Values estimated by a neural network for known or invented materials (not simulated directly)

NiO<sub>5</sub>PY (P-1, #2), (011)-oriented surface; ML-DFT-r2SCAN; adsorption energy of NH3 by r2SCAN -1.30 eV
La<sub>2</sub>BiO<sub>2</sub>(101)/calcium oxide (100) stack; ML-r²SCAN+rVV10 with HSE06 band edges (remark: this method failed a lab check); electron barrier 2.26 eV
Cl<sub>4</sub>Zr (I4/mmm, #139), (213)-oriented surface; ML-r²SCAN+rVV10; ionization potential 8.24 eV
B<sub>3</sub>Ca<sub>4</sub>FH<sub>4</sub>O<sub>6</sub> (P2, #3); ML-r²SCAN+rVV10 (remark: without LO-TO splitting); highest zone-center phonon frequency 2277 cm⁻¹
As<sub>4</sub>In<sub>5</sub>K<sub>5</sub>Ti<sub>4</sub> (I4, #79); ML-r²SCAN+rVV10; predicted band gap 0.00 eV
indium(110) on rhombohedral alumina(01-12); ML-r²SCAN+rVV10 (remark: this method failed a lab check); work of separation 0.59 J/m²
CrIn<sub>4</sub>S<sub>8</sub> (Cm, #8), (010)-oriented surface; ML-DFT-PBEsol; surface energy 0.38 J/m²
Y2Mn17C2 (C2/m), neutral C vacancy, C-rich; ML-DFT-r2SCAN; formation energy 1.46 eV
CrMn<sub>4</sub>S<sub>8</sub> (C2/m, #12); ML-r²SCAN+rVV10; bulk modulus 54 GPa
Ca<sub>x</sub>Pb<sub>1−x</sub>ZrO<sub>3</sub> (x = 0.5)/La<sub>0.5</sub>Bi<sub>0.5</sub>In<sub>0.5</sub>Lu<sub>0.5</sub>O<sub>3</sub> (substrate: Sr<sub>0.5</sub>Pb<sub>0.5</sub>Sn<sub>0.75</sub>Ti<sub>0.25</sub>O<sub>3</sub>(001)); an ML model of a dielectric-dependent hybrid + SOC (remark: this method failed a lab check); electron barrier from the first layer into the second -0.51 eV
AlSiTe (P-3m1, #164), Si-on-Al antisite (SiAl); ML-r²SCAN+rVV10 with HSE06 band edges (remark: further charges may be stable); transition level above valence band (0/-1) 1.09 eV
Ba2Ti2V2Zn3H2O14 (P1), (010) surface, from the bulk band edges; ML-r²SCAN+U; ionization potential 5.88 eV